formula & symmetry & case & theory & remark & result \\
\hline
amorphous Ni$_{88}$Nb$_{12}$ alloy & - & - & ML-r²SCAN & a learned potential made the glass; the modulus is about 15% above a fully relaxed glass's & Young's modulus 133 GPa \\
1L-h-BN/Pt (111) & - & - & ML-r2SCAN+rVV10 with HSE06 band edges & this method failed a lab check & electron barrier 3.94 eV \\
intermetallic Ca$_{2}$MgIn$_{2}$ & C2/m & - & ML-r²SCAN & without LO-TO splitting & highest zone-center phonon 236 cm-1 \\
intermetallic CaTbPt$_{6}$ & P4/mmm & (110) surface & ML-r²SCAN & - & work function 4.15 eV \\
Cd in Ti at 450 K & - & - & ML-r²SCAN & - & free energy of segregation to grain boundaries -0.26 eV \\
intermetallic La$_{15}$Y$_{6}$Pt$_{10}$Au$_{9}$ & P4mm & - & ML-r²SCAN & - & formation energy -1.04 eV/atom \\
intermetallic Sc$_{5}$Sn$_{3}$ & P6$_{3}$/mcm & - & ML-r²SCAN & - & formation energy -0.78 eV/atom \\
Sr$_{3}$ScAl$_{3}$O$_{9}$ & R$\bar{3}$ & - & ML-r²SCAN & - & static dielectric constant 12.9 \\
Cs2SrNb2O7 & C2/m & at 300 K & ML-r2SCAN+rVV10 & - & isotopically pure lattice thermal conductivity 3.6 W/(m K) \\
ordered HfGa$_{0.75}$Al$_{0.25}$ & Pmm2 & - & ML-r²SCAN & - & bulk modulus 131 GPa \\
ordered NaBr$_{0.75}$Cl$_{0.25}$ & Fm$\bar{3}$m & - & ML-r2SCAN+rVV10 & - & hole mass 2.42 m_e \\
CaI$_{2}$(H$_{2}$O)$_{2}$ homobilayer & - & - & ML-r2SCAN+rVV10 & this method failed a lab check & work of separation 0.326 J/m² \\
BaCa$_2$GeTe$_4$ & P3$_1$21 & $\mathrm{Br_{Te}}$ center, in the growth regime where the defect forms most readily & ML-r2SCAN with HSE06 band edges & further charges may be stable & formation energy with Fermi level in mid gap 0.68 eV \\
ZnAg$_{2}$SiO$_{4}$ & Pc & (010) surface & ML-r2SCAN+rVV10 & - & ionization potential 5.80 eV \\
Cr on 6H-SiC (0001) & - & - & ML-r2SCAN with HSE06 band edges & this method failed a lab check & electron barrier 1.14 eV \\
intermetallic GaAg$_{2}$PdPt & C2/m & - & ML-r²SCAN & - & shear modulus 40.0 GPa \\